Rough figures, taken from calculations and perturbed at random.

Entry for diffusion of O-site Cl via O vacancies in garnet Y3Al5O12 (1+ charge state) (remark: At the highest saddle the closed shell isn't the lowest electronic state): approximate r2SCAN meta-GGA highest transition-state energy among solute hops = 3.17 eV.
Question: For diffusion of Ta-site Ga via Ta vacancies in WC-type tantalum mononitride, what is the highest transition-state energy among solute hops in approximate r2SCAN meta-GGA? Answer: about 1.3 eV.
Approximate r2SCAN meta-GGA | Cl migration by the vacancy mechanism in MoS2 (P63/mmc, bulk 2H, on S's site, paired with a vacancy of S, charge +1) (remark: In r2SCAN, at the highest saddle, a mostly empty level lies below the host's valence edge, so the defect may not quite hold this charge there) | highest transition-state energy among solute hops | about 3.30 eV
With approximate HSE06 hybrid DFT, the highest transition-state energy among solute hops for diffusion of O-site N via O vacancies in α-quartz germanium oxide (1- charge state) (remark: At the highest saddle the closed shell isn't the lowest electronic state) is 3.3 eV.
When diffusion of Ni-site Ru via Ni vacancies in orthorhombic nickel monosilicide is treated with approximate r2SCAN meta-GGA, the highest transition-state energy among solute hops is about 3.59 eV.
The entry for F migration by the vacancy mechanism in Y2O3 (Ia-3, bixbyite, on O's site, paired with a vacancy of O, charge +1) records the approximate r2SCAN meta-GGA highest transition-state energy among solute hops as about 1.20 eV.
Within the approximate r2SCAN meta-GGA approximation, the highest transition-state energy among solute hops for N migration by the vacancy mechanism in Ge (Fd-3m, diamond-cubic, on Ge's site, paired with a vacancy of Ge, charge -2, unpaired electrons: 1) (remark: The search reached its limit of time before it had tried every likely hop, so a lower path is likelier than usual; r2SCAN's barrier changed by +0.30 eV from the smaller supercell to the larger, so it may not be converged in the cell's size; At the lowest form or the saddle a carrier is only weakly bound, and spreads over much of the supercell) takes the value 2.5 eV.
Here the highest transition-state energy among solute hops for Co migration by the vacancy mechanism in Ag (Fm-3m, fcc, on Ag's site, paired with a vacancy of Ag) is given by approximate r2SCAN meta-GGA as about 1.1 eV.
